Estimated by a model fitted to DFT

| Crystal | Theory | Remark | Work of separation [J/m²] |
|---|---|---|---|
| CaF2-type NiSi2 (110)/tetragonal Pt3Ge (101) | ML-estimated r²SCAN+rVV10 | - | 3.24 |
| cubic ZrRh3 (100)/orthorhombic RuGa2 (001) | ML-estimated r²SCAN+rVV10 | this method failed a lab check: work of separation | 4.1 |
| α-V3S (110)/cubic Sc3InN (100) | ML-estimated r²SCAN+rVV10 | - | 3.39 |
| tetragonal Ba4As2O (101)/cubic BeSe (110) | ML-estimated r²SCAN+rVV10 | - | 0.43 |